Machine-learning estimates for real and hypothetical materials (not simulated directly)

With ML-DFT-r2SCAN, we obtain for La2Ag3GaAl4 (P-4m2) a shear modulus of 40.8 GPa.
With ML-DFT-r2SCAN, we obtain for AuBiPdPt (F4̄3m) a shear modulus of 15.0 GPa.
With ML-DFT-r2SCAN, we obtain for Cd₂Na₄O₆Zn (Cm) a shear modulus of 27.6 GPa.
With ML-DFT-r2SCAN, we obtain for Ge₂Hf₂SiTe (P4mm) a shear modulus of 65 GPa.
Calculations on C2H5NaO6P2Zn (P21/c) with ML-r2SCAN+rVV10 yield a shear modulus of 19.6 GPa.
Calculations on Li4AsC2N2 (P-3m1) with ML-DFT-r2SCAN yield a shear modulus of 21.3 GPa.
Calculations on Os3Rh (P63/mmc) with ML-DFT-r2SCAN yield a shear modulus of 225 GPa.
Calculations on RhPdC (F-43m) with ML-DFT-PBEsol yield a shear modulus of 70 GPa.
With ML-DFT-r2SCAN, we obtain for La₅Ni₄ScSn (R3c) a shear modulus of 17.0 GPa.
Calculations on BaN₆Zr₄ (Cmmm) with ML-DFT-r2SCAN yield a shear modulus of 92 GPa.
With ML-DFT-r2SCAN, we obtain for Mn2BeGa3Cu4Sn3Pd4 (P63mc) a shear modulus of 42.2 GPa.
Calculations on CoIrLa₄RhRuSi₈ (P3) with ML-DFT-r2SCAN yield a shear modulus of 59 GPa.
With ML-DFT-r2SCAN, we obtain for Sr3In3Al (C2/m) a shear modulus of 20.2 GPa.
With ML-DFT-r2SCAN, we obtain for CuMg₁₄Ti (Fdd2) a shear modulus of 22.7 GPa.
With ML-DFT-r2SCAN, we obtain for AuGaRh₂ (P4/mmm) a shear modulus of 63 GPa.
With ML-DFT-r2SCAN, we obtain for CoMoTa₂VW (I23) a shear modulus of 101 GPa.